Machine-learning estimates, not calculations

estimated r²SCAN predicts that C migration by the interstitial mechanism in Si3N4 in P63/m (β-phase, charge +2) has a migration barrier of 1.01 eV.